Machine-learning estimates, not calculations

Formula; Symmetry; System; Method; Remark; Result
cubic indium phosphide; F-43m; Be(i)-Te(P); ML-predicted hybrid DFT (HSE06); shallow levels aren't counted; E(3+/+) - E_VBM 0.85 eV
zinc blende silicon carbide; -; Na(i)-F(Si); surrogate hybrid DFT (HSE06); -; binding energy of the complex ((F(Si)–Na(i))[-] formed from F(Si)[-] + Na(i)[+] + e⁻, > 0 is attractive) 2 eV